# Output of a DFT surrogate (not first-principles results)

ML-r2SCAN+rVV10 predicts that a trigonal SnTl2As2(01-13) slab in No. 164 has a work function of 4.00 eV.
ML-r2SCAN meta-GGA predicts that a cubic IrSb2(110) slab in No. 225 has a work function of 4.63 eV.